Estimated by a model fitted to DFT

| Formula | Space group | Case | Functional | Remark | Result |
|---|---|---|---|---|---|
| monoclinic hafnia | P21/c, monoclinic | complex of a Ni-for-Hf substitution and a Nb-for-Hf substitution | ML-HSE06 | - | association energy (isolated defects minus complex) for Fermi level at the host's own trapped hole's level -0.39 eV |
| 4H-SiC | P63mc | Be on C's site next to Mg on Si's site | estimated HSE06 | shallow levels aren't counted | (+/2+) charge transition level above the VBM 0.15 eV |